Learned estimates of DFT results for possibly hypothetical materials (not first-principles results).

[ML-r2SCAN] W alloyed with B (T = 550 K): free energy of segregation to grain boundaries = -3.41 eV
[ML-r2SCAN] Pd alloyed with Ba (T = 600 K): free energy of segregation to grain boundaries = -1.44 eV